Estimates, from a fitted model

In addition, the ML-estimated energy gap of Zn₃Cl₂O₂ is 4.40 eV.
In addition, the ML-estimated energy gap of cubic Ga₀.₀₄Al₀.₉₆As (F4̄3m, cubic) is 2.39 eV.